Approximate values from a learned model for real and hypothetical materials (not simulated directly).

We ran ML-DFT (r2SCAN) on PdAuIn2 (Cmcm) (remark: without LO-TO splitting) and found that its highest phonon wavenumber at q = 0 (without LO–TO splitting) is 168 cm^-1.
We ran ML-HSEsol on Bi2O2(SeO3) (No. 39) (remark: without LO-TO splitting) and found that its highest phonon wavenumber at q = 0 (without LO–TO splitting) is 847 cm^-1.
When CsK2CaTbV4O14 (No. 1) is calculated with ML-DFT (r2SCAN) (remark: without LO-TO splitting), the highest phonon wavenumber at q = 0 (without LO–TO splitting) is 966 cm^-1.
We ran ML-DFT (r2SCAN) on SrZnAl (No. 194) (remark: without LO-TO splitting) and found that its highest phonon wavenumber at q = 0 (without LO–TO splitting) is 272 cm^-1.
We ran ML-DFT (r2SCAN) on K3Li9Np4O16 (P-1) (remark: without LO-TO splitting) and found that its highest phonon wavenumber at q = 0 (without LO–TO splitting) is 728 cm^-1.
We ran ML-DFT (r2SCAN) on Cs4Li4Cu2Ga2Se5S3 (P1) (remark: without LO-TO splitting) and found that its highest phonon wavenumber at q = 0 (without LO–TO splitting) is 394 cm^-1.
We ran ML-r2SCAN+rVV10 on Sn2SSe (No. 6) (remark: without LO-TO splitting) and found that its highest phonon wavenumber at q = 0 (without LO–TO splitting) is 243 cm^-1.
We ran ML-r2SCAN+rVV10 on Sc6TeSe2S6 (No. 5) (remark: without LO-TO splitting) and found that its highest phonon wavenumber at q = 0 (without LO–TO splitting) is 346 cm^-1.
When Rb9Be4F17 (No. 140) is calculated with ML-DFT (r2SCAN) (remark: without LO-TO splitting), the highest phonon wavenumber at q = 0 (without LO–TO splitting) is 903 cm^-1.
When NaSr8In7Cu7P15 (No. 78) is calculated with ML-HSEsol (remark: without LO-TO splitting), the highest phonon wavenumber at q = 0 (without LO–TO splitting) is 369 cm^-1.
We ran ML-hybrid DFT (HSE06) on C9H12LiNO3 (P-1) (remark: without LO-TO splitting) and found that its highest phonon wavenumber at q = 0 (without LO–TO splitting) is 3342 cm^-1.
We ran ML-r2SCAN+U on Sr2ErMoO6 (P21/c) (remark: without LO-TO splitting) and found that its highest phonon wavenumber at q = 0 (without LO–TO splitting) is 789 cm^-1.
We ran ML-HSEsol on Fr2SeBr4Cl2 (No. 139) (remark: without LO-TO splitting) and found that its highest phonon wavenumber at q = 0 (without LO–TO splitting) is 271 cm^-1.
When Ca7(CN2)3F8 (No. 11) is calculated with ML-r2SCANh (remark: without LO-TO splitting), the highest phonon wavenumber at q = 0 (without LO–TO splitting) is 2173 cm^-1.
When SrCuGa (No. 36) is calculated with ML-DFT (r2SCAN) (remark: without LO-TO splitting), the highest phonon wavenumber at q = 0 (without LO–TO splitting) is 200 cm^-1.
When Ca2BiTaO6 (No. 36) is calculated with ML-DFT (r2SCAN) (remark: without LO-TO splitting), the highest phonon wavenumber at q = 0 (without LO–TO splitting) is 855 cm^-1.